Surrogate-model predictions

monoclinic HfO2, copper on the hafnium site next to a Sn_Hf substitution by ML-estimated HSE06 (remark: shallow levels aren't counted) -> transition level above valence band (-2/-3) 3.13 eV
α-quartz SiO2, substitutional S on the O sublattice beside Lu at a Si site by estimated HSE06 (remark: shallow levels aren't counted) -> ε(0/-1) referenced to the valence band edge 3.46 eV
wurtzite GaN, complex of a Lu atom occupying a Ga site and a H_i interstitial by ML-estimated HSE06 (remark: shallow levels aren't counted) -> energy of the +1/-1 transition above the valence band top 2.8 eV
3C-SiC, nearest-neighbour configuration of S substituting for C and O on the C sublattice by ML-HSE06 (remark: shallow levels aren't counted) -> +2/+1 level, VBM-referenced 2.18 eV
θ-Al2O3, nearest-neighbour configuration of N at an interstitial site and In on the Al sublattice by ML-predicted HSE06 (remark: shallow levels aren't counted) -> ε(+2/+1) above the valence band maximum 0.83 eV
monoclinic ZrO2, Mn on Zr's site next to interstitial O by ML-predicted HSE06 (remark: shallow levels aren't counted) -> +2/+1 thermodynamic level (from VBM) 0.89 eV